According to ML-HSE06 hybrid DFT, Mg4CdSe5 [Cm] has a predicted band gap of 3.03 eV.

At the ML-HSE06 hybrid DFT level, bismuth magnesium manganese oxide (BiMg2MnO6) [P213, cubic] shows a predicted band gap of 2.29 eV.

According to ML-HSE06 hybrid DFT, Gd2UCd3S12O45 [Pm-3m, cubic] has a predicted band gap of 3.11 eV.

According to ML-HSE06 hybrid DFT, calcium titanium oxide (CaTiO3) [P-1, triclinic] has a predicted band gap of 5.74 eV.

At the ML-HSE06 hybrid DFT level, calcium yttrium bismuth selenide (CaYBiSe4) [Pnma, orthorhombic] shows a predicted band gap of 2.18 eV.

According to ML-HSE06 hybrid DFT, potassium sodium hafnium telluride (K3NaHf2Te6) [C2/m, monoclinic] has a predicted band gap of 1.68 eV.

At the ML-HSE06 hybrid DFT level, K6O2BrCl [Cmmm] shows a predicted band gap of 2.09 eV.

At the ML model of an optimally tuned hybrid with spin-orbit coupling level, MnScO3 [R3m] shows a predicted band gap of 2.98 eV.

According to ML-HSE06 with spin-orbit coupling, platinum tin selenide (PtSnSe) [Pca21, orthorhombic] has a predicted band gap of 0.53 eV.

At the ML-DD-r2SCANH with spin-orbit coupling level, Cs12GaGe4NbS18 [Cm] shows a predicted band gap of 3.91 eV.

At the ML-DD-r2SCANH with spin-orbit coupling level, Li2SrMg2GeTe2 [P-31c, trigonal] shows a predicted band gap of 1.40 eV.

At the ML-HSE06 hybrid DFT level, C10H32HgN2O14P4 [P-1, triclinic] shows a predicted band gap of 5.17 eV.